According to ML-DFT-HSE06, Hf₂Nb₂AsC₂Se (P6₃/mmc) has an estimated band gap of 0.00 eV. According to ML-r²SCAN+rVV10, Pb(111) on V-ended SrVO3(001) (cubic perovskite structure) (remark: this method failed a lab check) has a work of separation of 0.65 J/m². According to ML-r²SCAN+rVV10 with HSE06 band edges, CaSe(100) [Fm-3m] on Ge(110) [Fd-3m], fit 3 has a valence offset (film less substrate) of -1.66 eV. At the ML-r²SCAN+U and HSE06 level, TlNiF₅ (P4₂/mbc) shows an electronic permittivity of 2.57. According to ML-DFT-PBEsol, the (010) LaPt₄Ga surface (Cmmm) has a work function of 3.66 eV. At the ML-DFT-r2SCAN level, a-HfSiO₄ covered by crystalline Ta₃ZrC₄ (remark: a learned potential made the glass; this method failed a lab check) shows an effective work function of 4.22 eV. According to ML-DFT-r2SCAN, a-Si-Mg-Sc-O (cation ratio Si:Mg:Sc = 41:41:18) (remark: a learned potential made the glass) has a formation energy of -3.07 eV/atom. According to ML-r²SCAN+rVV10, a-Si₂₉.₆La₈.₆Al₂.₉O₂₃.₅N₃₅.₃ (remark: a learned potential made the glass) has a density of 3.86 g/cm³. At the ML-r²SCAN+rVV10 with HSE06 band edges level, NdOBr(001) [P4/nmm] on Si(100) [Fd-3m] (remark: 4f levels left out) shows a valence offset (film less substrate) of -2.79 eV. According to ML-DFT-r2SCAN, SrDyAlO4 (I4mm) has an electron effective mass of 0.59 electron masses. At the ML-DFT-HSE06 level, ordered MgSn₀.₂₅Ge₂.₇₅Se₆ (P2) shows an estimated band gap of 1.18 eV. At the ML-DFT-r2SCAN level, Vac_Fe⁰ in FeAl (P4/mmm) (μ_Fe at the Fe-rich limit) shows a formation energy of 0.78 eV. At the ML-r²SCAN with HSE06 band edges level, ScPd on InP(001) (remark: this method failed a lab check) shows an electron barrier of 0.13 eV. According to ML-r²SCAN with HSE06 band edges, Oᵢ in BaPtO₃ (P6₃cm) (remark: further charges may be stable) has a transition level above valence band (0/-1) of 2.02 eV. At the ML-DFT-r2SCAN level, the (001) Ti₂MoGa surface (Pmma) shows a work function of 4.44 eV. According to ML-r²SCAN with HSE06 band edges, Li on Ca's site in Ca2GeO4 (Pnma) (in the growth that favours it most) (remark: further charges may be stable) has a formation energy with Fermi level in mid gap of 0.71 eV.